{"compound": "(001) CaGd2O4 surface", "space_group": "Pnma, orthorhombic", "method": "an ML model of the study of adsorption in HSE06 (starting from r²SCAN's structures)", "ΔE_F* (HSE06) [eV]": 0.50}
{"compound": "a-In–Mg–Si–O (26.7 at.% In, 8.1 at.% Mg, 5.7 at.% Si and 59.5 at.% O)", "method": "ML-r²SCAN+rVV10", "remark": "a learned potential made the glass", "mass density [g/cm3]": 5.70}
{"compound": "1L WSSe (Se side down) in contact with Tl(0001)", "method": "ML-r²SCAN+rVV10", "unrelaxed work of adhesion [J m⁻²]": 0.41}
{"compound": "GaAsP (18.75% P)/Al0.3125Ga0.6875As0.75P0.25 heterostructure, strained to In0.4375Ga0.5625P (001)", "method": "ML-HSE06+SOC", "remark": "this method failed a lab check", "VBM of GaAs0.8125P0.1875 relative to Al0.3125Ga0.6875As0.75P0.25 [eV]": 0.20}
{"compound": "Cr(110) in contact with La2O3(0001)", "method": "ML-r²SCAN+rVV10 with HSE06 band edges", "electron Schottky barrier [eV]": 1.09}
{"compound": "amorphous Mg53Si22Ta13Al12 oxide", "method": "ML-r2SCAN", "remark": "a learned potential made the glass", "ΔE_form [eV per atom]": -2.96}
{"compound": "Ba5Ge2N6", "space_group": "C2/c", "system": "at 300 K", "method": "ML-r2SCAN", "lattice thermal conductivity without isotope scattering [W/(m K)]": 0.92}
{"compound": "SrZrO3/YInO3 heterostructure, strained to K0.5Ag0.5TaO3 (001)", "method": "an ML model of a dielectric-dependent hybrid+SOC", "remark": "this method failed a lab check", "VBM of SrZrO3 relative to YInO3 [eV]": -0.68}
{"compound": "(011) C10H18O6Zn surface", "space_group": "P2_1/c, monoclinic", "method": "ML-r²SCAN+rVV10", "E_vac − E_VBM [eV]": 5.56}
{"compound": "NbMn2AuC2", "space_group": "P63/mmc", "system": "(0001) surface", "method": "ML-PBEsol", "surface energy σ [J m⁻²]": 1.51}
{"compound": "Sr8ThZrO12", "space_group": "Pca2_1, orthorhombic", "system": "O vacancy (V(O)) diffusion, ion charge: -2, path: the easiest", "method": "ML-r²SCAN on a learned potential's paths", "activation barrier for hopping [eV]": 1.11}
{"compound": "Fr3CrBr6", "space_group": "Fm-3m, cubic", "method": "ML-r2SCAN", "CBM effective mass [m0]": 3.9}